Estimates for ideal, clean interfaces

Q: What does surrogate r2SCAN+rVV10 give for P4/mmm PdHg (101) on C2/m Sc2Si2O7 (010) (remark: this method failed a lab check: work of separation)?
A: The separation work is 0.68 J m-2.